Approximate values from a learned model for real and hypothetical materials (not simulated directly):

## NiMgSeS in R3m
ML-r²SCAN+rVV10 results
remark: without LO-TO splitting
top optical phonon: 334 cm-1

## melt-quenched amorphous Si0.81Ba0.19OxNy (N/(N+O) = 0.15)
ML-r²SCAN results
remark: a learned potential made the glass
static dielectric constant: 7.07

## Sc2TaFe3 in R-3m, (10-11) surface
ML-r²SCAN results
surface energy: 2.22 J/m2

## film of Fe(110) on Ti-terminated Ti2SC(0001) (211 MAX type)
ML-r²SCAN+rVV10 results
remark: this method failed a lab check
work of separation: 4.59 J/m²

## TiAl on 3C-SiC(001)
ML-r²SCAN with HSE06 band edges results
remark: this method failed a lab check
electron barrier: 0.26 eV

## Ca16 Hf1 O48 Zr15 in P-1, triclinic
ML-r²SCAN results
hole mass: 4.9 m_e

## Ce4PaO10 in I4/mmm
ML-HSE results
estimated band gap: 0.00 eV

## U3Si4 in R-3, (10-11) surface
ML-r²SCAN results
work function: 3.63 eV

## InP0.4375As0.5625/In0.25Al0.125Ga0.625P (substrate: GaSb(001))
ML-HSE06 + SOC results
remark: this method failed a lab check
electron barrier from the first layer into the second: 0.37 eV

## Br1 S1 Zr1 in Pmmn, orthorhombic
ML-r²SCAN+rVV10 results
shear modulus: 24.2 GPa

## La2O3 (lanthanum(III) oxide) in P-3m1, trigonal, C substituting for O (C_O)
ML-HSE results
remark: further charges may be stable
transition level above valence band (0/-1): 2.99 eV

## Ca8 Ga2 Sn1 in C2/m, monoclinic
ML-r²SCAN results
energy of formation: -0.39 eV/atom

## Mo1 Ni1 Re1 Tb1 V9 in R3, rhombohedral
ML-r²SCAN results
shear modulus: 63 GPa

## Co3 W2 Zn1 in P63/mmc, hexagonal
ML-r²SCAN results
estimated band gap: 0.00 eV

## LaCoO3 (lanthanum cobalt oxide) in Pnma, orthorhombic
ML-r²SCAN+U results
estimated band gap: 1.24 eV

## Ag1 Lu1 Se2 in P-421m, tetragonal
ML-HSE results
electronic permittivity: 7.45